Surrogate-model predictions

{"formula": "4H-silicon carbide", "sg": "P63mc", "case": "Sb-Sn pair (Sb_Si–Sn_C)", "xc": "surrogate HSE06", "remark": "shallow levels aren't counted", "(+2/+1) charge transition level above the VBM [eV]": 0.34}